SrGe(BO3)2 in R-3 by ML-DD-r2SCANH with spin-orbit coupling => predicted E_g 8.47 eV
Ni4Pd8Se3SO24 in P21/c by ML-r2SCAN+U and HSE06 => static k value 9.8
Cs6CaCl8 in I4/mmm by ML-r2SCAN meta-GGA => electronic dielectric permittivity ε_el (r2SCAN meta-GGA) 2.37
strontium hydride bromide (SrHBr) in P4/nmm by ML-r2SCAN meta-GGA => ΔE_f -1.62 eV atom⁻¹